{"compound": "cubic Fe3H7MgMnNa2", "space_group": "Fm-3m, cubic", "method": "ML-r²SCAN", "estimated E_gap [eV]": 0.0}
{"compound": "orthorhombic Cr3GeTe2", "space_group": "Fddd, orthorhombic", "method": "ML-r²SCAN+D4", "estimated E_gap [eV]": 0.0}
{"compound": "a-HfGaAlOxNy (Hf:Ga:Al = 46:33:21, O:N = 50:50)", "method": "ML-r²SCAN with HSE06's shift", "remark": "a learned potential made the glass; this method failed a lab check", "estimated band gap energy by the Tauc method [eV]": 3.5}
{"compound": "InAs1−xPx (x = 0.9375)/In0.3125Al0.6875As0.5625Sb0.4375 interface, pseudomorphic on In0.375Ga0.625As(001)", "method": "ML-HSE06 with spin–orbit coupling", "remark": "this method failed a lab check", "barrier height for electrons going from the first layer to the second layer [eV]": 0.7}
{"compound": "tetragonal Fe4GaSn3Sr2", "space_group": "P-4m2, tetragonal", "method": "ML-r²SCAN", "estimated E_gap [eV]": 0.0}
{"compound": "a-Si0.83Sc0.13Ta0.04O1.955", "method": "ML-HSE", "remark": "a learned potential made the glass", "estimated E_gap (incl. tail states) [eV]": 5.8}
{"compound": "amorphous Sc oxynitride with 18% N", "method": "ML-r²SCAN+rVV10", "remark": "a learned potential made the glass", "Young's modulus [GPa]": 143}
{"compound": "β-Ga2O3/β-Al0.75In0.5Ga0.75O3 interface, pseudomorphic on β-AlIn0.5Ga0.5O3(001)", "method": "an ML model of a dielectric-dependent hybrid with spin–orbit coupling", "remark": "this method failed a lab check", "barrier height for holes going from the first layer to the second layer [eV]": 0.0}
{"compound": "ZnS0.5625Te0.4375/InP on InP(001)", "method": "ML-HSE06 with spin–orbit coupling", "remark": "this method failed a lab check", "barrier height for electrons going from the first layer to the second layer [eV]": -0.6}
{"compound": "Ni6SiAs", "space_group": "P4/mmm", "method": "ML-r²SCAN", "free-carrier plasma frequency [eV]": 2.9}
{"compound": "monoclinic Au5Mg5Pd2Te24", "space_group": "C2/c, monoclinic", "method": "ML-r²SCAN+rVV10", "estimated E_gap [eV]": 0.0}
{"compound": "Pm-3n Nb3Ge(110) on Pnma Sb2S3(100)", "method": "ML-r²SCAN+rVV10", "remark": "this method failed a lab check", "ideal work of separation [J/m2]": 3.4}
{"compound": "NaCl (110)/KH (100)", "method": "ML-r²SCAN+rVV10", "remark": "this method failed a lab check", "ideal work of separation [J/m2]": 0.3}
{"compound": "Co0.84B0.16 metallic glass", "method": "ML-r²SCAN", "remark": "a learned potential made the glass", "density [g/cc]": 8.5}
{"compound": "fcc aluminum", "system": "dilute Ru solute", "method": "ML-r²SCAN", "heat of solution with respect to the pure elemental solute [eV]": -1.8}
{"compound": "Zr2Se (010)/HfS2 (0001) Schottky contact", "method": "ML-r²SCAN+rVV10 with HSE06 band edges", "remark": "this method failed a lab check", "Schottky barrier height for electrons [eV]": 0.2}